Estimated by a model fitted to DFT

* alpha-quartz O2Si, B-on-Si substitution paired with the Si vacancy: ML-HSE binding energy of the complex (positive means attraction) for B_Si^{+} + V_Si^{0} ⇌ (B_Si–V_Si)^{+} 2.02 eV